# Values estimated by a neural network for possibly hypothetical materials

1. O1 Se2 Y2 (No. 12): ML-HSE06 predicted band gap 2.7 eV
2. Ge14 Pd1 Si17 (No. 6): ML-HSE06 predicted band gap 0.0 eV